At the ML-r2SCAN+U level, Mn6SrNi2O9 (space group R-3m) shows a modulus of rigidity of 66 GPa.

According to ML-r²SCAN, Zr₄Nb₆Ag₁₁Ir (space group P3m1) has a modulus of rigidity of 44 GPa.

According to ML-r2SCAN+rVV10, BeAl₂PbN₄ (space group Pc) has a modulus of rigidity of 102 GPa.

According to ML-r²SCAN, BaNi₂Sn (space group R-3m) has a modulus of rigidity of 26 GPa.